Predictions of a model fitted to DFT for known or invented materials (not first-principles results).

| Compound | Space group | Case | Theory | Remark | Result |
|---|---|---|---|---|---|
| La₂Ag₂Sn | P4/mbm | - | ML-r²SCAN | - | smallest intraband plasma frequency 2.8 eV |
| SrIn2RuRhF12 | Amm2 | - | ML-r²SCAN | - | Young's modulus of elasticity 66 GPa |
| ordered Cd₀.₂Zn₀.₈Se | I4̄m2 | In at the Cd position (In(Cd)) | ML-r2SCAN with HSE06 band edges | further charges may be stable | charge-state transition level (1+/0) under the CBM 0.0 eV |
| MoMn₄Ir | F4̄3m | - | ML-r²SCAN | - | unscreened Drude plasma energy 2.7 eV |
| RbCuTe₃ | P6₃/mmc | - | ML-r2SCAN+rVV10 shifted to the HSE06 gap | - | photon energy hν at the 1 per micron onset of direct absorption 0.9 eV |
| Fm-3m BaS(100) on P-4m2 AlGaAs2(112) [zincblende (110)] | - | - | ML-r2SCAN+rVV10 with HSE06 band edges | - | conduction band discontinuity ΔE_c (positive if higher in BaS) 0.0 eV |
| RbCu₄Bi₃ | P4/mmm | - | ML-r²SCAN | - | C12 21 GPa |
| TiMo₃Se₈ | P6̄m2 | - | ML-r2SCAN+SOC | - | hole-band spin splitting 1.8 meV |
| Rb2NaPu3O12 | R-3m | - | ML-r²SCAN | - | energy separation to the next conduction band of the same spin 0.1 eV |
| SrCaCdHgTe4 | P-1 | at 300 K | ML-r2SCAN+rVV10 | - | frequency below which phonons contribute 90% of κ_L 82 1/cm |
| SrCa₂S₃ | Immm | - | ML-HSE | - | index of refraction 2.1 |
| LiGd₃Mo₃SiO₁₆ | P4̄ | - | ML-HSE06, on the structure from r2SCAN, of the electrons alone, at long wavelengths | - | index of refraction 2.0 |
| Ca₂Ni₂Si₃ | Cmcm | - | ML-r²SCAN | - | luminous transmittance T_lum for a 10 nm thin film 32 % |
| CdAl₂O₄ | Pnma | - | ML-r2SCAN shifted to the HSE06 gap | - | predicted excess of the optical onset over the energy gap 0.45 eV |
| InTiPt₄Zn₂ | P4/mmm | - | ML-r²SCAN | - | smallest intraband plasma frequency 2.9 eV |
| Ca₂IBrF₂ | P4mm | - | ML-r2SCAN+rVV10 shifted to the HSE06 gap | - | n(0) 1.9 |